Formula & Space group & System & Theory & Remark & Result \\
\hline
In0.8125Ga0.1875As/In0.8125Ga0.1875As0.4375P0.5625 on In0.625Ga0.375P(001) & - & - & ML-HSE06+SOC & this method failed a lab check & hole barrier from the first layer into the second 0.33 eV \\
Sn10S3 & Im-3 & temperature: 300 & ML-r2SCAN+rVV10 & - & mean lattice thermal conductivity with one isotope of each element at 300 K by the Boltzmann equation in r2SCAN 1.45 W/(m K) \\
monoclinic Nb$_{2}$Cs$_{5}$Cl$_{13}$ & C2/m, no. 12 & - & ML-r2SCAN meta-GGA & - & formation energy -2.03 eV/atom \\
Li2(GaH4)(CH2) & R-3 & (3-1-21) surface, from the bulk band edges & ML-HSE06 hybrid DFT & - & ionization potential 6.33 eV \\
trigonal Tm$_{2}$Y$_{3}$CaSi$_{4}$ & P$\bar{3}$m1, no. 164 & (0001) surface plane & ML-RPBE & - & adsorption energy of N2 by RPBE -1.20 eV \\
non-crystalline Ga$_{0.56}$Al$_{0.19}$Zn$_{0.15}$Hf$_{0.1}$O$_{1.48}$ & - & - & ML-r2SCAN+rVV10 & a learned potential made the glass & formation energy -2.39 eV/atom \\
rhombohedral Zr$_{5}$P$_{2}$S$_{4}$ & R$\bar{3}$m, no. 166 & - & ML-r2SCAN+rVV10 & - & shear modulus 39.7 GPa \\
Lu2Ti5PdPt4Au6 & Cmcm & (100) surface & ML-r2SCAN+rVV10 & - & work function 4.48 eV \\
amorphous N78Ti22 oxide & - & - & ML-r2SCAN meta-GGA & a learned potential made the glass & static dielectric constant 10.5 \\
monoclinic RhSi$_{29}$N$_{40}$ & Pm, no. 6 & (001) surface plane & ML-r2SCAN meta-GGA & - & ionization potential 5.67 eV \\
Sc3RuAg2 & P4/mmm & (111) surface & ML-r2SCAN meta-GGA & - & work function 3.56 eV \\
CuZn(110) on HfC(001) (rock salt structure) & - & - & ML-r2SCAN+rVV10 & this method failed a lab check & work of separation 2.17 J/m² \\
monoclinic Nb$_{3}$Na$_{2}$Cl$_{9}$ & C2/m, no. 12 & - & ML-r2SCAN+rVV10 & - & electron effective mass 15.0 m_e \\
monoclinic Rh$_{2}$Zr$_{2}$Ge & C2/c, no. 15 & - & ML-r2SCAN meta-GGA & - & bulk modulus 161 GPa \\
ZrSiTe4 & R3 & - & ML-r2SCAN+D4 & - & predicted band gap 0.73 eV \\
orthorhombic In$_{4}$RaSe$_{7}$ & Pmn2$_{1}$, no. 31 & - & ML-HSE06 hybrid DFT & - & predicted band gap 2.07 eV \\
rhombohedral CuAlO$_{2}$(01$\bar{1}$2) grown on monoclinic HfS$_{3}$(001) & - & - & ML-r2SCAN+rVV10 & this method failed a lab check & work of separation 0.43 J/m² \\
trigonal TiV$_{2}$B$_{4}$Rh & P31m, no. 157 & - & ML-r2SCAN meta-GGA & - & formation energy -0.80 eV/atom \\
crystalline Os3Ru on amorphous HfO2 with 7 O/nm² between them & - & - & ML-r2SCAN meta-GGA & a learned potential made the glass; this method failed a lab check & effective work function 5.58 eV \\
tetragonal TlGeSe$_{3}$ & P4$_{2}$/nmc, no. 137 & Se vacancy (VSe) & ML-r2SCAN with HSE06 band edges & further charges may be stable & transition level above valence band (0/-1) 1.26 eV \\
monoclinic AlSi$_{3}$Ag$_{2}$BiO$_{8}$ & P2$_{1}$, no. 4 & - & ML-HSE06 hybrid DFT & - & electronic permittivity 3.63 \\
Rh(111)/K-ended KMgF$_{3}$(001) (cubic perovskite type) & - & - & ML-r2SCAN+rVV10 & this method failed a lab check & work of separation 0.38 J/m² \\
orthorhombic W$_{2}$Ag$_{2}$Ba & Pnma, no. 62 & (302) surface plane & ML-r2SCAN meta-GGA & - & surface energy 0.88 J/m2 \\
orthorhombic TlCu$_{3}$Mg$_{2}$La$_{3}$ & Amm2, no. 38 & (Mg_Tl + Tl_Mg) defect complex, charge: 0 & ML-r2SCAN meta-GGA & - & energy to exchange two nearby atoms 0.23 eV \\